crystal & method & remark & separation energy per unit area [J/m^2] \\
\hline
bilayer PtTeSe & ML-r2SCAN+rVV10 & this method failed a lab check & 0.387 \\